Throughout this document, values are a machine-learned model's estimates of what the named functional would produce, not calculations or measurements. Some random noise has been added.

With exchange and correlation described by ML-HSE06, the pair stabilization energy (energy saved by combining two neutral defects into a neutral complex) for the F-on-C substitution as a nearest neighbour of a single Ga atom replacing Si in 3C-SiC is 3.3 eV.
The entry for a single Au atom replacing Ge directly beside substitutional B on the Si site in SiGe records the ML-HSE06 association energy (energy released on pairing, with all species neutral) as about 0.31 eV.
The segregation energy (dopant energy at the best interface site minus that inside the semiconductor) for interstitial Mn at the interface between HfRh and Si(111) (remark: an idealized interface), according to ML-r2SCAN, is -2.7 eV.
What does ML-r2SCAN give for the interface segregation energy (lowest-energy interface site minus semiconductor bulk site) of a single O interstitial where ZrSi2 (C49) meets Si(110) (remark: an idealized interface)? -0.51 eV.
If you need the best-site segregation energy for ErBi on Si(110) with an extra Zn atom between lattice sites at the interface (remark: an idealized interface), ML-r2SCAN gives -2.9 eV.
The entry for the interface between Nb(110) and β-YF3-type YF3(010) containing F at a dose of 3.6e14 cm^-2 (remark: this method failed a lab check: a work of adhesion's change between two substrates) records the ML-r2SCAN+rVV10 relaxed film-substrate work of separation as about 0.64 J/m2.
The ML-r2SCAN functional places the segregation energy (minimum dopant energy over interface sites minus its energy within the semiconductor) for In occupying one Ge site at the boundary between Ge(111) and a film of Ni2Si (remark: an idealized interface) at about -1.34 eV.
For reference, the ML-HSE06 pair dissociation energy (energy needed to split the neutral pair into isolated neutral defects) for SiGe (F-43m) with Cd at a site normally held by Si sitting right next to vanadium substituting for Si is 1.1 eV.
Checked the ML-HSE06 pair binding strength (energy by which the neutral pair lies below its separate neutral constituents) for Se on the As sublattice adjacent to substitutional Ti on the Ga site in zinc-blende GaAs and got 0.34 eV.
What does ML-HSE06 give for the neutral binding energy (referenced to the two isolated neutral defects, positive if pairing is favoured) of a complex of the Ga-on-In substitution and one vanadium atom in place of a host In atom at nearest-neighbour separation in InP (F-43m)? 0.5 eV.
For a film of Be(0001) on rutile-type MgF2(101) with 9.8e14 atoms/cm² of Al at the interface (remark: this method failed a lab check: a work of adhesion's change between two substrates), ML-r2SCAN+rVV10 gives the relaxed separation work (lower of the values for leaving the impurity on the film or on the substrate) as about 0.39 J/m2.
As for one Mo atom in an interstitial position at the interface between Cr3Si and Si(110) (remark: an idealized interface), the bulk-to-interface segregation energy with ML-r2SCAN comes out at -2.70 eV.
For Pt at an interstitial site at the boundary between Ge(001) and a film of LaRh3 (remark: an idealized interface), the segregation energy (final minus initial energy as the dopant leaves the semiconductor interior for the best interface site) at the ML-r2SCAN level of theory is -2.8 eV.
For reference, the ML-HSE06 defect-pair binding energy (all species neutral, positive for attraction) for one Cl atom in an interstitial position next to one Ni atom in an interstitial position in rock-salt MgO is about 5.05 eV.
For the Al(111)/CrB-type TaB(101) interface after the addition of H at 9.3 atoms per nm² (remark: this method has passed no lab check, and failed one on pairs that react), the relaxed work of separation (impurity left on the energetically preferred surface) at the ML-r2SCAN+rVV10 level of theory is 1.6 J/m2.
